Fm-3m LiBr(110) on Pm-3m BaSnO3(110) by ML-r²SCAN+rVV10 with HSE06 band edges -> valence-band offset (film minus the substrate) 0.57 eV